Estimated by a model fitted to DFT

Crystal; Method; Remark; W_sep [J/m2]
Im-3m Nb(110) on Cmcm TaB(111); ML-r2SCAN+rVV10; -; 4.81
orthorhombic Hf3AlN(001)/orthorhombic Pd2B(110) stack; ML-r2SCAN+rVV10; -; 3.37
Fe(110) on Nb-ended NbB2(0001) (aluminium diboride structure); ML-r2SCAN+rVV10; this method has passed no lab check, and failed one on pairs that react; 5.16
zinc-blende boron nitride (110)/trigonal lanthanum oxysulfide (0001) stack; ML-r2SCAN+rVV10; -; 1.66
Fm-3m Ir(100) on P63/mmc TlInS2(0001); ML-r2SCAN+rVV10; this method failed a lab check: work of separation; 1.3
orthorhombic titanium monosilicide (001)/orthorhombic calcium sulfate (001) stack; ML-r2SCAN+rVV10; this method failed a lab check: work of separation; 0.49
orthorhombic Nb3B4(001)/L12 TmIn3(110) stack; ML-r2SCAN+rVV10; -; 3.12
orthorhombic zirconium monosilicide (010)/face-centered cubic palladium(111) stack; ML-r2SCAN+rVV10; -; 4.07